Estimates for ideal, clean interfaces

Formula & Method & Work of separation (WoS) [J/m²] \\
\hline
delafossite PtCoO2 (0001) with a bcc K (110) overlayer & estimated r2SCAN+rVV10 & 2.8 \\